ML-r2SCAN meta-GGA predicts that a-Au<sub>0.7</sub>Hf<sub>0.15</sub>Co<sub>0.15</sub> (remark: a learned potential made the glass; the modulus is about 15% above a fully relaxed glass's) has an elastic modulus (E) of 86 GPa.
ML-r²SCAN+rVV10 gives a-GeSiSe (atomic ratio Ge:Si:Se = 59:24:17) (remark: a learned potential made the glass) an elastic modulus (E) of 76 GPa.